ML-HSE06+SOC gives GaAs0.1875P0.8125/In0.0625Al0.9375P on GaAs(001) (remark: this method failed a lab check) a band offset CBM(second layer) − CBM(first layer) of -0.37 eV.
ML-HSE06+SOC gives AlAs/In0.5Al0.125Ga0.375As0.625P0.375 on GaAs(001) (remark: this method failed a lab check) a band offset CBM(second layer) − CBM(first layer) of -0.19 eV.
ML-HSE06+SOC predicts that the Al0.8125Ga0.1875As0.6875P0.3125–Al0.5Ga0.5As0.25Sb0.75 heterointerface, strained to InP (001) (remark: this method failed a lab check) has a band offset CBM(second layer) − CBM(first layer) of 0.51 eV.
ML-HSE06+SOC predicts that the In0.5625Al0.4375As0.75Sb0.25–InAs0.375P0.1875Sb0.4375 heterointerface, strained to InAs (001) (remark: this method failed a lab check) has a band offset CBM(second layer) − CBM(first layer) of -0.31 eV.